Estimated by a model fitted to DFT

Calculations on ZrIr3(100) on a Nb3Se4(10-10) substrate with ML-estimated r²SCAN+rVV10 yield a work of separation of 2.45 J/m².
With ML-estimated r²SCAN+rVV10, we obtain for LiPb(01-12) on an Ir(100) substrate a work of separation of 3.16 J/m².